RbTaS2 (P63/mmc), (10-12) surface, from the bulk band edges by ML-r²SCAN+rVV10 → ionization energy 2.87 eV
C10H10N2S6Zn (C2/c), (11-1) facet, from the bulk band edges by ML-HSE06 → ionization energy 5.90 eV
Rb2C2 (dirubidium acetylide) (P-62m), (10-10) facet, from the bulk band edges by ML-r²SCAN → ionization energy 3.39 eV
Pb2Cu2ZrS5 (C2/m), (31-1) surface, from the bulk band edges by ML-r²SCAN → ionization energy 4.65 eV